compound	symmetry	case	method	remark	result
Ga (010)/1L-GeS	-	-	ML-r2SCAN+rVV10	-	work per unit area to rigidly separate the interface 1.12 J/m^2
O5 Ra3 S2 Sn2	P1̄, #2	-	ML-G0W0 with spin-orbit coupling	-	estimated band gap 3.34 eV
B2 Li2 Se5 (010)	Cmcm, #63	from the bulk band edges	ML-r2SCAN+rVV10	-	E_vac − E_VBM 5.76 eV
amorphous W86Hf11Ti3 oxide	-	-	ML-r2SCAN with HSE06's shift	a learned potential made the glass; this method failed a lab check	estimated optical band gap E_g from the Tauc plot 4.02 eV